| Compound | Space group | Functional | Remark | Result |
|---|---|---|---|---|
| ZrF$_{4}$ (zirconium(IV) fluoride) | No. 15 | ML-r²SCAN shifted to the HSE06 gap | - | linear absorption coefficient (direct transitions, 589 nm) 0.0 per μm |
| ZrLaC | P3m1 | ML-r²SCAN+rVV10 | - | ρ × λ (worst axis) 29.1 ×10⁻¹⁶ Ω m² |
| Tb$_{4}$IrCd | No. 216 | ML-r2SCAN meta-GGA | - | electronic DOS g(E$_{F}$) 0.73 per eV per atom |
| TiPdZnAl | F-43m | ML-r2SCAN meta-GGA | - | bulk/shear modulus ratio 3.69 |
| PdGe2(AsO4)2 | P-1 | ML-r²SCAN+U | - | C44 26.2 GPa |
| BaNiF$_{4}$ (barium nickel tetrafluoride) | No. 53 | ML-r²SCAN+U | - | lattice vibrational free energy at 100 K 40.7 meV atom⁻¹ |
| Hf4In5Se8S6 | Pmm2 | ML-r²SCAN+rVV10 | - | R at λ = 450 nm 31.3 % |
| Ba$_{3}$Mg$_{2}$Pa$_{4}$Hg$_{3}$Se$_{9}$S$_{9}$ | No. 148 | ML-r²SCAN shifted to the HSE06 gap+SOC | - | refractive index perpendicular to the c axis at 589 nm 3.10 |
| Ca$_{6}$MgPd$_{2}$ | No. 71 | ML-r2SCAN meta-GGA | - | Fermi-level DOS including spin-orbit effects 0.67 per eV per atom |
| Co8ReSe8 | Pm | ML-r2SCAN meta-GGA | probably metallic, and in good metals electrons carry most of the heat | κ$_{L}$,min 0.655 W m-1 K-1 |
| LaAg$_{6}$SnSi$_{3}$ | No. 187 | ML-r2SCAN meta-GGA | - | r.m.s. Fermi speed 6.23 ×10⁵ m/s |
| Al$_{3}$BN$_{4}$ | No. 8 | ML-r²SCAN shifted to the HSE06 gap | - | Abbe number V$_{d}$ 44.6 |